Estimated by a model fitted to DFT

According to estimated r2SCAN+rVV10, IrO<sub>2</sub>(101) covered by cubic TaN(100) has an ideal work of separation of 4.19 J/m2.
At the estimated r2SCAN+rVV10 level, I4/m Zr5Te4(110) on P21/c NdSe2(100) (remark: this method failed a lab check: work of separation) shows an ideal work of separation of 0.72 J/m2.
According to estimated r2SCAN+rVV10, P63/mmc Zr3Al3C5(0001) on I4/mmm Sr3Ti2O7(001) (remark: this method failed a lab check: work of separation) has an ideal work of separation of 1.5 J/m2.
At the estimated r2SCAN+rVV10 level, Os(0001) covered by Cd(0001) shows an ideal work of separation of 2.75 J/m2.